compound & symmetry & functional & refractive index at 589 nm \\
\hline
Sr$_{4}$SnCl$_{10}$ & I4/m & ML-r2SCAN+rVV10 shifted to the HSE06 gap & 1.86 \\
C$_{18}$H$_{16}$N$_{2}$ & P-1 & ML-r2SCAN shifted to the HSE06 gap & 2.02 \\
LaCoO$_{3}$ & Cmcm & ML-r2SCAN+U shifted to the HSE06 gap & 2.40 \\
C$_{10}$H$_{17}$NO & P-1 & ML-r2SCAN+rVV10 shifted to the HSE06 gap & 1.66 \\
NaLiSnS$_{2}$ & C2/m & ML-r2SCAN+rVV10 shifted to the HSE06 gap & 2.65 \\
Cs$_{2}$CePuSe$_{4}$ & P2/m & ML-r2SCAN+rVV10 shifted to the HSE06 gap & 2.25 \\
V$_{2}$W$_{3}$MoO$_{17}$ & I-4 & ML-r2SCAN shifted to the HSE06 gap & 2.48 \\
C12H8I2N2Pb & C2/c & ML-r2SCAN+rVV10 shifted to the HSE06 gap & 2.14 \\
InSnS$_{3}$ & P-31m & ML-r2SCAN+rVV10 shifted to the HSE06 gap & 3.08 \\
Rb$_{2}$SnCl$_{5}$F & I4mm & ML-r2SCAN+rVV10 shifted to the HSE06 gap & 1.69 \\
K$_{2}$LiAlMo$_{3}$O$_{12}$ & P2$_{1}$ & ML-r2SCAN shifted to the HSE06 gap & 1.83 \\
Sr3In2P4 & Pnnm & ML-r2SCAN+rVV10 shifted to the HSE06 gap & 3.29 \\
Li9YSi4S12 & C2 & ML-r2SCAN shifted to the HSE06 gap & 2.25 \\
Cs$_{4}$BeSb$_{2}$ & R-3m & ML-r2SCAN+rVV10 shifted to the HSE06 gap & 2.89 \\
Ba$_{2}$SrTi$_{3}$O$_{9}$ & P4/mmm & ML-r2SCAN shifted to the HSE06 gap & 2.38 \\
Li$_{3}$AlIn$_{2}$F$_{12}$ & P-3m1 & ML-r2SCAN shifted to the HSE06 gap & 1.41 \\
LaTe$_{2}$Au$_{2}$ & P-1 & ML-r2SCAN+rVV10 shifted to the HSE06 gap & 4.23 \\
Ba$_{6}$Sr$_{6}$Be$_{6}$Hg$_{2}$Sb$_{6}$O$_{11}$ & I4/mmm & ML-r2SCAN+rVV10 shifted to the HSE06 gap & 3.07 \\
Ge$_{2}$O$_{2}$(OH)$_{3}$ & Cm & ML-r2SCAN+U+rVV10 shifted to the HSE06 gap & 1.72 \\
Sr$_{2}$Y$_{2}$O$_{5}$ & P-1 & ML-r2SCAN shifted to the HSE06 gap & 1.88 \\
Sc$_{2}$SnTe$_{4}$ & Pbca & ML-r2SCAN+rVV10 shifted to the HSE06 gap & 4.77 \\
Ag$_{2}$ZnFeF$_{7}$ & Imma & ML-r2SCAN+U shifted to the HSE06 gap & 1.66 \\
C$_{15}$H$_{15}$TiO$_{4}$ & P-1 & ML-r2SCAN+rVV10 shifted to the HSE06 gap & 1.86 \\
AlSiCN & Pmm2 & ML-r2SCAN shifted to the HSE06 gap & 2.35 \\